formula & symmetry & case & method & remark & result \\
\hline
LiCaAlSeS2 & Pbam & neutral S vacancy, S-rich & ML-r2SCAN & - & formation energy 4.02 eV \\
La solute in Ru at 550 K & - & - & ML-r2SCAN & - & free energy of segregation to grain boundaries -1.62 eV \\
Ru & P6$_{3}$/mmc & isolated Ag impurity & ML-r2SCAN & - & heat of solution from its element 2.03 eV \\
non-crystalline Fe$_{0.02}$B$_{0.08}$P$_{0.9}$ & - & - & ML-r2SCAN & a learned potential made the glass; the modulus is about 15% above a fully relaxed glass's & Young's modulus 54 GPa \\
monolayer SnS2 on ZrN(100) & - & - & ML-r²SCAN+rVV10 with HSE06 band edges & this method failed a lab check & electron barrier 0.18 eV \\
hexagonal Mn6 Si6 Y1(20-21) & P6/mmm & - & ML-r2SCAN & - & surface energy 1.90 J/m² \\
Ac$_{2}$LaB$_{9}$O$_{18}$ & P$\bar{1}$ & - & ML-r²SCAN and r²SCAN+rVV10 & - & static dielectric constant 9.0 \\
junction between Si$_{0.8125}$Ge$_{0.1875}$ and In$_{0.875}$Ga$_{0.125}$As$_{0.3125}$P$_{0.6875}$ on InP(001) & - & - & ML-HSE06+SOC & this method failed a lab check & hole barrier from the first layer into the second 0.38 eV \\
Bi$_{2}$SO$_{6}$(001) slab & P2$_{1}$2$_{1}$2 & - & ML-r²SCAN+rVV10 & - & ionization energy 6.65 eV \\
nickel carbide Ni$_{8}$C$_{7}$ & Fm$\bar{3}$m & - & ML-r2SCAN & - & phonon-limited resistivity at 300 K 51 μΩ cm \\
Zn0.375Mg0.625S/Al0.75Ga0.25As on GaAs(110) & - & - & ML-HSE06+SOC & this method failed a lab check & hole barrier from the first layer into the second -1.91 eV \\
Cu$_{2}$HgSiTe$_{3}$S & Cm & Al$_{\mathrm{Si}}$ center & ML-r²SCAN+rVV10 with HSE06 band edges & further charges may be stable & transition level above valence band (0/-1) 0.01 eV \\
amorphous La87Ti13 oxide & - & - & ML-r²SCAN+rVV10 & a learned potential made the glass & formation energy -3.67 eV/atom \\
KPb2MgZnV3O12 & Ibca & - & ML-r²SCAN+U & - & hole mass 4.1 m_e \\
non-crystalline Al$_{0.37}$Si$_{0.31}$La$_{0.19}$Sr$_{0.13}$O$_{1.59}$ & - & - & ML-HSE06 & a learned potential made the glass & predicted gap with tail states 5.50 eV \\
Li$_{4}$Te$_{2}$S & C2/m & - & ML-r2SCAN & - & formation energy -1.05 eV per atom \\
non-crystalline Hf$_{0.48}$Zr$_{0.22}$La$_{0.17}$Ti$_{0.13}$O$_{1.915}$ & - & - & ML-r²SCAN with HSE06's shift & a learned potential made the glass; this method failed a lab check & predicted Tauc gap 4.54 eV \\
CsKRb2Cl10 & P21 & - & ML-r²SCAN+rVV10 & - & electron effective mass 6.6 electron masses \\
Y$_{15}$Ta$_{3}$Cd$_{2}$Si$_{6}$Bi$_{6}$ & P4mm & - & ML-r2SCAN & - & predicted band gap 0.00 eV \\
Ba$_{9}$As$_{2}$Se$_{6}$ & C2/m & Se$_{\mathrm{As}}$ center & ML-r²SCAN with HSE06 band edges & further charges may be stable & transition level above valence band (+1/0) 1.50 eV \\
copper gold scandium sulfide CuAuSc$_{2}$S$_{4}$ & Cc & - & ML-r²SCAN+rVV10 & - & hole mass 0.95 m_e \\
Co-Ni-Ru compound Co$_{7}$Ni$_{6}$Ru$_{2}$ & Pmmn & - & ML-r2SCAN & - & predicted band gap 0.00 eV \\
AsF$_{5}$(10$\bar{1}$1) slab & P6$_{3}$/mmc & - & ML-r²SCAN+rVV10 & - & surface energy 0.10 J/m² \\
film of amorphous CaO on 4H-SiC & - & - & ML-r²SCAN with hybrid band edges & a learned potential made the glass; this method failed a lab check & electron barrier -0.60 eV \\